Estimates, from a fitted model

# ML-estimated electrical resistivity [μΩ cm]; ML-estimated volume per atom [Å³]; ML-estimated Young's modulus [GPa]
Ce6 O1 Y2, 110 30.0 51
Ce1 O1, 73 16.16 182
Nb0.95Mo0.05, 22 17.94 92
Al1 V1, 28 14.58 183
Sc1 Si6 V6, 100 13.76 292
Bi2 V1, 130 24.3 58
As1 Cu1 Eu1 O1, 400 17.24 90
C6 Co2 Y3, 100 12.75 193
Ir2 S1 Zr4, 290 18.60 161
Ca1 Ga5 Ir1, 31 18.24 116
Ag1 Cd1 Cu2, 4.2 15.04 87
B2 Ce1 In1 Rh2, 64 15.11 183
Ni3 Tl2, 59 15.76 104
C4 Nb1 Ni1 Ti1 Zr1, 90 10.73 354
Co2 Mn1 S4, 606 15.87 110
VSn, 140 18.73 164
La17 S15, 27 25.2 101
N1 Zn3, 45 13.75 112
Ge1 Pd2 Y1, 110 17.78 79
Ca1 Pt3 Si1, 42 17.19 157
N1 Os2, 36 11.65 368
Re0.36W0.64O3, 90 13.69 218
Ni3 Si1 Sm1, 80 14.58 166
Rh3 S2 Si2, 90 15.01 196
Ga2Mo3C, 100 13.71 226
PrIr3C, 70 14.95 206
Ca1 In1 Pd1, 20 22.5 68
Si2 Yb3, 110 23.9 85
B6 Co12 Tb1, 59 10.04 270
O1 Sc2 Zr4, 90 20.0 125
Au1 Fe1 Ge1 Ni1, 90 13.55 93
PrPd2B2C, 90 13.04 176